Output of a DFT surrogate for possibly hypothetical materials (not simulated directly)

Formula; Space group; Functional; Result
V2SiIr5W; R-3m, No. 166; ML-r2SCAN; E_coh 6.92 eV/atom
KPrS2; P63/mmc, No. 194; ML-r²SCAN+rVV10; basal-plane hole effective mass 1.19 m_0